Estimates for ideal, clean interfaces

surrogate r²SCAN+rVV10 run on Pm-3m Sc3InN(110) on Pm-3m PdCu3(100) finished: ideal work of separation = 2.82 J/m2
surrogate r²SCAN+rVV10 run on tetragonal TaAs (001) on a chalcopyrite ZnSnSb₂ (100) substrate (remark: this method failed a lab check: work of separation) finished: ideal work of separation = 1.99 J/m2
surrogate r²SCAN+rVV10 run on rhombohedral LaCuO₃ (11-20) on a C15 YPt₂ (110) substrate finished: ideal work of separation = 3.61 J/m2
surrogate r²SCAN+rVV10 run on Fm-3m AcH2(110) on Pm-3m TiRu(100) finished: ideal work of separation = 2.55 J/m2
surrogate r²SCAN+rVV10 run on tetragonal W₂B (001) on a tetragonal BiOBr (001) substrate (remark: this method failed a lab check: work of separation) finished: ideal work of separation = 0.76 J/m2
surrogate r²SCAN+rVV10 run on hexagonal Ta₂GaC (0001) on a cubic V₃Si (111) substrate finished: ideal work of separation = 4.6 J/m2
surrogate r²SCAN+rVV10 run on Pm-3m AuZn(111) on Fm-3m NaCl(110) (remark: this method failed a lab check: work of separation) finished: ideal work of separation = 0.46 J/m2
surrogate r²SCAN+rVV10 run on tetragonal Hf₅Te₄ (110) on a β-K₂SO₄ (001) substrate (remark: this method failed a lab check: work of separation) finished: ideal work of separation = 0.67 J/m2